Surrogate-model predictions

At the ML-predicted HSE06 level, substitutional lanthanum on the zirconium sublattice next to zinc at a zirconium site in Hf0.5Zr0.5O2 in hafnia's polar orthorhombic form, with Hf and Zr in alternate (001) planes shows an equilibrium binding energy at mid-gap of -0.03 eV. According to ML-estimated HSE06, Ru on the Ge site beside C at a Ge site in diamond-cubic Ge has an energy released by the reaction C_Ge(0) + Ru_Ge(0) → C_Ge–Ru_Ge(0) of 0.38 eV. At the ML-predicted HSE06 level, Sc on Ga's site next to interstitial Mn in wurtzite GaN shows a binding energy (positive if they attract) (Fermi level at the conduction band's bottom) of 0.35 eV. At the surrogate HSE06 level, an interstitial Fe atom paired with the Si_Hf substitutional defect at nearest-neighbour distance in monoclinic HfO2 [P21/c] shows a binding energy (positive if they attract) (Si_Hf(0) + Fe_i(+2) → Si_Hf–Fe_i(+2)) of 1.48 eV. According to surrogate HSE06, Mo in place of one Ga atom next to a Ga interstitial in β-Ga2O3 has a stabilization energy of the pair in Mo_Ga(+2) + Ga_i(+3) → Mo_Ga–Ga_i(+5) of -1.68 eV. At the ML-HSE06 level, a complex of an Al atom occupying a Si site and a H interstitial in low quartz (SiO2) shows a binding energy of the pair in charge state -2 of -0.9 eV. At the surrogate HSE06 level, the P_C-Zr_Si complex in 4H-SiC shows a neutral complex dissociation energy of 0.98 eV. According to ML-HSE06, the B_C substitutional defect directly beside one H atom in an interstitial position in diamond has a neutral complex dissociation energy of 3.61 eV. At the ML-predicted HSE06 level, Sn on Al's site next to interstitial O in α-Al2O3 shows a binding energy for Sn_Al(+1) + O_i(+1) → Sn_Al–O_i(+2) of -0.35 eV. According to surrogate HSE06, a complex of Al at a Ga site and Li at a Ga site in In0.5Ga0.5As, with In and Ga in alternate (001) planes (the real alloy is mostly random) has a binding energy (attraction positive) for Al_Ga(0) + Li_Ga(0) → Al_Ga–Li_Ga(0) of 0.01 eV. According to ML-predicted HSE06 hybrid DFT, a W-on-Zr substitution paired with vanadium in an interstitial position in baddeleyite (zirconia) has an E_bind for neutral defects (isolated defects minus complex) of 0.72 eV. According to ML-HSE06, a nearest-neighbor pair of a vacancy on the Mo site and an Al_Mo substitution in 2H-MoS2 has a charge-conserving binding energy for Al_Mo(-1) + v_Mo(0) → Al_Mo–v_Mo(-1) of 1.16 eV.